Values estimated by a neural network for materials that may not exist (not simulated directly):

With ML-r2SCAN meta-GGA, we obtain for the Hf₃Re–a-HfO₂ interface (remark: a learned potential made the glass; this method failed a lab check) an effective work function of 3.47 eV.

Calculations on crystalline Nb3WC4 on amorphous ZrO2 with ML-r2SCAN meta-GGA (remark: a learned potential made the glass; this method failed a lab check) yield an effective work function of 4.05 eV.

Calculations on the crystalline Sn₃TiC₄–a-HfO₂ interface with ML-r2SCAN meta-GGA (remark: a learned potential made the glass; this method failed a lab check) yield an effective work function of 4.11 eV.

Calculations on the crystalline MoTa–a-HfO₂ interface, interfacial oxygen 4.5 nm⁻² with ML-r2SCAN meta-GGA (remark: a learned potential made the glass; this method failed a lab check) yield an effective work function of 4.07 eV.

Calculations on the crystalline Nb₃CoN₄–a-HfO₂ interface, interfacial oxygen 7 nm⁻² with ML-r2SCAN meta-GGA (remark: a learned potential made the glass; this method failed a lab check) yield an effective work function of 5.25 eV.

Calculations on the Bi₃Mg–a-HfO₂ interface with ML-r2SCAN meta-GGA (remark: a learned potential made the glass; this method failed a lab check) yield an effective work function of 3.72 eV.

Calculations on the AlPt–a-Al₂O₃ interface with ML-r2SCAN meta-GGA (remark: a learned potential made the glass; this method failed a lab check) yield an effective work function of 4.29 eV.

With ML-r2SCAN meta-GGA, we obtain for the AuHf–a-Al₂O₃ interface, interfacial oxygen 7 nm⁻² (remark: a learned potential made the glass; this method failed a lab check) an effective work function of 4.14 eV.

With ML-r2SCAN meta-GGA, we obtain for the Ta₃Ca–a-Al₂O₃ interface, interfacial oxygen 7 nm⁻² (remark: a learned potential made the glass; this method failed a lab check) an effective work function of 3.24 eV.

Calculations on Mo3Lu on amorphous Al2O3 with ML-r2SCAN meta-GGA (remark: a learned potential made the glass; this method failed a lab check) yield an effective work function of 3.57 eV.

Calculations on the crystalline Nb₃HfC₄–a-ZrO₂ interface with ML-r2SCAN meta-GGA (remark: a learned potential made the glass; this method failed a lab check) yield an effective work function of 4.00 eV.

With ML-r2SCAN meta-GGA, we obtain for the HfCo–a-HfSiO₄ interface (remark: a learned potential made the glass; this method failed a lab check) an effective work function of 3.99 eV.

With ML-r2SCAN meta-GGA, we obtain for the crystalline Ru₃W–a-HfO₂ interface, interfacial oxygen 4.5 nm⁻² (remark: a learned potential made the glass; this method failed a lab check) an effective work function of 4.69 eV.

With ML-r2SCAN meta-GGA, we obtain for crystalline Hf3PtC4 on amorphous Al2O3 (remark: a learned potential made the glass; this method failed a lab check) an effective work function of 4.32 eV.

With ML-r2SCAN meta-GGA, we obtain for the Ni₃Ta–a-HfO₂ interface (remark: a learned potential made the glass; this method failed a lab check) an effective work function of 4.10 eV.

With ML-r2SCAN meta-GGA, we obtain for the Cd₃Pd–a-ZrO₂ interface (remark: a learned potential made the glass; this method failed a lab check) an effective work function of 3.94 eV.

Calculations on Re3Y on amorphous ZrO2 with ML-r2SCAN meta-GGA (remark: a learned potential made the glass; this method failed a lab check) yield an effective work function of 3.61 eV.

With ML-r2SCAN meta-GGA, we obtain for the IrSr–a-SiO₂ interface (remark: a learned potential made the glass; this method failed a lab check) an effective work function of 2.92 eV.

Calculations on crystalline ReTa on amorphous ZrO2 with 2 O/nm² between them with ML-r2SCAN meta-GGA (remark: a learned potential made the glass; this method failed a lab check) yield an effective work function of 3.91 eV.

Calculations on the Ti₃V–a-SiO₂ interface with ML-r2SCAN meta-GGA (remark: a learned potential made the glass; this method failed a lab check) yield an effective work function of 3.75 eV.

Calculations on the Ni₃Cd–a-HfO₂ interface with ML-r2SCAN meta-GGA (remark: a learned potential made the glass; this method failed a lab check) yield an effective work function of 3.99 eV.

With ML-r2SCAN meta-GGA, we obtain for the Tc₃Ti–a-SiO₂ interface (remark: a learned potential made the glass; this method failed a lab check) an effective work function of 4.08 eV.

Calculations on crystalline Mo3AlC4 on amorphous ZrO2 with 2 O/nm² between them with ML-r2SCAN meta-GGA (remark: a learned potential made the glass; this method failed a lab check) yield an effective work function of 3.91 eV.

Calculations on the crystalline Ta₃LuN₄–a-ZrO₂ interface with ML-r2SCAN meta-GGA (remark: a learned potential made the glass; this method failed a lab check) yield an effective work function of 3.94 eV.